These calculated values have been blurred a little, so none is exact

According to approximate HSE06, an extra, interstitial Cu atom in monoclinic HfO2 has a +1/-1 ionization level above the VBM of 5.43 eV.